Machine-learning estimates, not calculations

1. gallium nitride (GaN), nickel-lithium pair (Ni_{i}–Li_{i}): ML-predicted HSE binding energy E_b (isolated defects minus complex) for Li_{i}• + Ni_{i}× → (Li_{i}–Ni_{i})• 0.22 eV
2. zinc-blende SiGe, iron-fluorine pair (Fe_{Si}–F_{Si}), an ordered alloy: ML-estimated HSE binding energy E_b (isolated defects minus complex) for F_{Si}••• + Fe_{Si}× → (F_{Si}–Fe_{Si})••• 0.27 eV